# ML estimates for materials that may not exist

RbGd4Zr4PO17 (P-42m, No. 111) by ML-r2SCAN → predicted band gap 3.69 eV
NiAu7 (P4/mmm, No. 123) by ML-r2SCAN → predicted band gap 0.00 eV
BaMg2Pb2 (P4/nmm, No. 129) by ML-r2SCAN → predicted band gap 0.00 eV
Au4Al3Sn (Pmm2, No. 25) by ML-r2SCAN → predicted band gap 0.00 eV
Y5Ti3MnAgIr6 (P-6m2) by ML-r2SCAN → predicted band gap 0.00 eV
LiCaCrH6 (F-43m, No. 216) by ML-r2SCAN → predicted band gap 3.20 eV
Ca2SnSe4 (Fd-3m, No. 227) by ML-r²SCAN+rVV10 → predicted band gap 0.11 eV
SrReO2N (Pmma, No. 51) by ML-r2SCAN → predicted band gap 0.00 eV